A fitted model's guesses for materials that may not exist:

| crystal | symmetry | case | method | remark | result |
|---|---|---|---|---|---|
| Cs3CeHo2Te6 | #12 | neutral Cs-site vacancy, cesium chemical potential at its upper limit | ML-r2SCAN+rVV10 | - | ΔEf 2.27 eV |
| Cu host with Hf solute at T = 750 K | - | - | ML-r²SCAN | - | grain boundary segregation free energy -0.83 eV |
| S-Se-As glass (31 at.% Se and 23 at.% As, balance S) | - | - | an ML model of a learned potential | - | mass density 3.23 g/cm3 |
| Ru3Pt | #194 | (10-11) surface | ML-r²SCAN | - | specific surface energy 2.94 J/m2 |
| tantalum silicon oxide glass (Ta0.57Si0.43O2.285) | - | - | ML-r²SCAN | a learned potential made the glass | static dielectric constant ε0 10.0 |
| Zr2CuB4 | #63 | neutral Cu-site vacancy, copper chemical potential at its upper limit | ML-r²SCAN | - | ΔEf 1.41 eV |
| aluminum zirconium tantalum oxide glass (Al0.72Zr0.17Ta0.11O1.695) | - | - | ML-r2SCAN+rVV10 | a learned potential made the glass | modulus of elasticity in tension 148 GPa |
| AlH12C11S2O6 | #2 | - | ML-r2SCAN+rVV10 | - | hole effective mass 7.2 m₀ |
| Rb4Cd2WO2F10 | P-1 | - | ML-r2SCAN+rVV10 | without LO-TO splitting | highest-frequency Γ mode without LO–TO splitting 914 cm^-1 |
| AlGaN2(10-10)–YZn12 interface | - | - | ML-r²SCAN | - | γ_int 1.33 J/m2 |
| Y2Fe2Sb | #26 | - | ML-r²SCAN | - | enthalpy of formation -0.39 eV atom⁻¹ |
| amorphous In58Zn28Ge14 oxide | - | - | ML-r²SCAN | a learned potential made the glass | static dielectric constant ε0 14.4 |